Rough figures, taken from calculations and perturbed at random.

Note that the approximate dielectric-dependent hybrid + spin-orbit coupling hole barrier from the first layer into the second for the interface of β-Al1.25Ga0.75O3 with β-Al0.25Ga1.75O3 grown on β-Al0.5Ga1.5O3(−201) (remark: this method failed a lab check: barrier for holes) is about -0.44 eV.
Evaluating the metastable transition level above valence band (-2/-3) for a nearest-neighbor N_O–Va_La pair in A-lanthanum(III) oxide with approximate r²SCAN gives 1.81 eV.
Our approximate r²SCAN+rVV10 with HSE06 band edges estimate of the electron barrier from the lower sheet into the upper for monolayer Bi2Te2Se stacked on monolayer WS2 is -1.11 eV.
The binding energy (positive if they attract) (between neutral defects) that approximate HSE06 assigns to Ga on Si's site next to Sn on Si's site in diamond cubic Si (Fd-3m) is 0.5 eV.
For substitutional B on Si site 2 (4 Ti and 2 Si neighbors) in the film of the amorphous Ti0.50Si0.50/Si contact (sample 14), the segregation energy from the bulk at the approximate r²SCAN (VASP, relaxed) level of theory is -1.0 eV.
We report the approximate r²SCAN (VASP, relaxed) segregation energy from the bulk for substitutional Sb on Si site 2 (2 Ge and 2 Si neighbours) in plane 2 of the a-Ti0.50(Si,Ge)0.50/Si0.5Ge0.5 contact (wide sample 7) as about -0.74 eV.
In this work, the segregation energy (from the interior of Ge) for the Ge/Si0.25Ge0.75(001) heterojunction with Cl incorporated interstitially at the interface (1.59×10¹⁴ per cm²) (remark: another sort of site lies lower; the alloy is an ordered stand-in) at the approximate r²SCAN level is about -0.19 eV.
Approximate r²SCAN | a nearest-neighbor Li_Ga–P_N pair in gallium(III) nitride (remark: Li_Ga–P_N can rearrange into a lower defect) | lowest energy found relative to the nearest pair (charge -2, 4.54 Å apart) | 0.0 eV
The metastable transition level above valence band (+2/+1) obtained with approximate r²SCAN for Be on Ga's site next to a vacancy of N in wurtzite GaN (P63mc) is 0.9 eV.
